Estimated by a model fitted to DFT

Q: What does ML-estimated HSE06 hybrid DFT give for Li on In's site next to a vacancy of In in bixbyite In2O3 in Ia-3?
A: The pair binding energy for Li_{In} (q = 0) + V_{In} (q = +1) ⇌ (Li_{In}–V_{In}) (q = +1) (positive means attraction) is 1.75 eV.

Task: estimate the estimated r2SCAN meta-GGA result for migration of the vanadium interstitial in bulk 2H-tungsten(IV) selenide (q=+1).
Answer: migration barrier 1.18 eV

Task: estimate the ML-estimated HSE06 hybrid DFT result for S on O's site next to Se on O's site in beta-Ga2O3 in C2/m (remark: shallow levels aren't counted).
Answer: trap level Et − Ev (+2/+4) 0.96 eV

Q: What does ML-estimated HSE06 hybrid DFT give for an oxygen substitutional on carbon paired with a tellurium substitutional on silicon in 4H-carborundum in P6_3mc, #186?
A: The pair binding energy for O_{C} (q = 0) + Te_{Si} (q = +1) ⇌ (O_{C}–Te_{Si}) (q = +1) (positive means attraction) is 2.32 eV.

Q: What does estimated HSE06 hybrid DFT give for a fluorine substitutional on nitrogen paired with a vacancy on the nitrogen sublattice in hexagonal gallium mononitride?
A: The pair binding energy for F_{N} (q = 0) + V_{N} (q = -1) ⇌ (F_{N}–V_{N}) (q = -1) (positive means attraction) is 0.88 eV.

Task: estimate the ML-predicted HSE06 hybrid DFT result for lithium at an interstitial site paired with manganese at an interstitial site in c-elemental silicon.
Answer: pair binding energy for Li_{i} (q = +1) + Mn_{i} (q = 0) ⇌ (Li_{i}–Mn_{i}) (q = +1) (positive means attraction) 0.3 eV

Q: What does surrogate HSE06 hybrid DFT give for Sc on Sn's site next to a vacancy of O in α-SnO in P4/nmm?
A: The pair binding energy for neutral pair from neutral constituents (positive means attraction) is 0.54 eV.

Task: estimate the surrogate HSE06 hybrid DFT result for antisite arsenic on the boron sublattice paired with copper at an interstitial site in c-boron monoarsenide (remark: shallow levels aren't counted).
Answer: trap level Et − Ev (-1/0) 1.79 eV

Q: What does surrogate HSE06 hybrid DFT give for a carbon substitutional on oxygen paired with chromium at an interstitial site in anatase titanium(IV) oxide?
A: The pair binding energy for C_{O} (q = +4) + Cr_{i} (q = +2) ⇌ (C_{O}–Cr_{i}) (q = +6) (positive means attraction) is -0.16 eV.

Q: What does estimated r2SCAN meta-GGA give for migration of the phosphorus interstitial in diamond-cubic germanium (q=+1)?
A: The migration barrier is 0.47 eV.

Task: estimate the ML-predicted HSE06 hybrid DFT result for a titanium substitutional on aluminum paired with beryllium at an interstitial site in alpha-aluminum(III) oxide in R-3c, #167.
Answer: pair binding energy for neutral pair from neutral constituents (positive means attraction) 1.21 eV

Task: estimate the estimated HSE06 hybrid DFT result for a calcium substitutional on aluminum paired with interstitial nitrogen in wurtzite aluminium nitride in P6_3mc, #186.
Answer: pair binding energy for Ca_{Al} (q = 0) + N_{i} (q = +2) ⇌ (Ca_{Al}–N_{i}) (q = +2) (positive means attraction) 1.77 eV

Q: What does surrogate HSE06 hybrid DFT give for interstitial Li next to interstitial Li in monoclinic HfO2 in P21/c?
A: The pair binding energy for Fermi level at the host's own trapped hole's level (positive means attraction) is -0.1 eV.

Q: What does ML-predicted HSE06 hybrid DFT give for a scandium substitutional on silicon paired with a vacancy on the silicon sublattice in zircon-type ZrSiO4 (remark: shallow levels aren't counted)?
A: The trap depth Ec − Et (-2/-1) is 3.85 eV.

Task: estimate the ML-estimated HSE06 hybrid DFT result for a barium substitutional on zirconium paired with a lanthanum substitutional on zirconium in baddeleyite (zirconium(IV) oxide) (remark: shallow levels aren't counted).
Answer: trap depth Ec − Et (-1/0) 4.32 eV

Q: What does estimated HSE06 hybrid DFT give for a calcium substitutional on silicon paired with a vacancy on the nitrogen sublattice in beta-trisilicon tetranitride?
A: The pair binding energy for Ca_{Si} (q = +1) + V_{N} (q = +1) ⇌ (Ca_{Si}–V_{N}) (q = +2) (positive means attraction) is 3.76 eV.

Task: estimate the ML-HSE06 hybrid DFT result for fluorine at an interstitial site paired with sodium at an interstitial site in rutile tin(IV) oxide.
Answer: pair binding energy for neutral pair from neutral constituents (positive means attraction) 2.59 eV

Task: estimate the ML-HSE06 hybrid DFT result for an arsenic substitutional on sulfur paired with a vacancy on the zinc sublattice in zinc-blende ZnS (remark: shallow levels aren't counted).
Answer: trap level Et − Ev (+1/+2) 0.45 eV

Task: estimate the ML-predicted r2SCAN meta-GGA result for oxygen-vacancy-assisted migration of oxygen-site iodine in rutile germanium(IV) oxide (q=+1).
Answer: migration barrier 3.66 eV

Task: estimate the ML-predicted HSE06 hybrid DFT result for Lu on Zn's site next to Mg on Zn's site in wurtzite ZnO in P63mc.
Answer: pair binding energy for Lu_{Zn} (q = +1) + Mg_{Zn} (q = 0) ⇌ (Lu_{Zn}–Mg_{Zn}) (q = +1) (positive means attraction) 0.01 eV

Task: estimate the ML-estimated HSE06 hybrid DFT result for a barium substitutional on aluminum paired with a copper substitutional on aluminum in zinc-blende aluminium arsenide (remark: shallow levels aren't counted).
Answer: trap level Et − Ev (-3/-2) 1.55 eV

Q: What does ML-HSE06 hybrid DFT give for copper at an interstitial site paired with sodium at an interstitial site in α-quartz silicon(IV) oxide in P3_221, #154 (remark: shallow levels aren't counted)?
A: The trap level Et − Ev (-2/0) is 7.69 eV.

Q: What does surrogate r2SCAN meta-GGA give for P migration by the vacancy mechanism in TiN in Fm-3m (rock-salt, on N's site, paired with a vacancy of N)?
A: The migration barrier is 3.89 eV.

Task: estimate the ML-r2SCAN meta-GGA result for migration of the ruthenium interstitial in zinc-blende ZnTe (q=+1).
Answer: migration barrier 0.73 eV

Q: What does ML-estimated HSE06 hybrid DFT give for a cadmium substitutional on copper paired with a strontium substitutional on copper in red copper oxide (Cu2O) in Pn-3m, #224?
A: The pair binding energy for Cd_{Cu} (q = -1) + Sr_{Cu} (q = +1) ⇌ (Cd_{Cu}–Sr_{Cu}) (q = 0) (positive means attraction) is 0.73 eV.

Task: estimate the ML-estimated HSE06 hybrid DFT result for an aluminum substitutional on hafnium paired with a boron substitutional on zirconium in ordered Hf0.5Zr0.5O2 in Pc, #7 (atomically ordered alloy).
Answer: pair binding energy for Al_{Hf} (q = 0) + B_{Zr} (q = +1) ⇌ (Al_{Hf}–B_{Zr}) (q = +1) (positive means attraction) 1.26 eV

Task: estimate the ML-HSE06 hybrid DFT result for a beryllium substitutional on silicon paired with a tantalum substitutional on hafnium in hafnium(IV) silicate (HfSiO4) in I4_1/amd, #141 (remark: shallow levels aren't counted).
Answer: trap level Et − Ev (-2/-1) 5.75 eV

Q: What does surrogate HSE06 hybrid DFT give for a carbon substitutional on oxygen paired with a vacancy on the oxygen sublattice in rhombohedral perovskite lanthanum aluminium oxide?
A: The pair binding energy for C_{O} (q = 0) + V_{O} (q = +2) ⇌ (C_{O}–V_{O}) (q = +2) (positive means attraction) is 0.81 eV.

Task: estimate the ML-estimated HSE06 hybrid DFT result for F on As's site next to Te on As's site in zinc-blende GaAs in F-43m.
Answer: pair binding energy for Fermi level at the conduction band minimum (positive means attraction) 1.11 eV

Q: What does surrogate r2SCAN meta-GGA give for migration of the sulfur interstitial in bixbyite scandium sesquioxide (q=-2)?
A: The migration barrier is 1.95 eV.

Q: What does ML-HSE06 hybrid DFT give for palladium on a lattice site paired with silicon on a lattice site in cubic diamond (carbon) (remark: shallow levels aren't counted)?
A: The trap level Et − Ev (-1/0) is 3 eV.

Task: estimate the ML-predicted HSE06 hybrid DFT result for a niobium substitutional on tungsten paired with an yttrium substitutional on tungsten in 2H-tungsten(IV) sulfide (remark: shallow levels aren't counted).
Answer: trap depth Ec − Et (-3/-2) 0.34 eV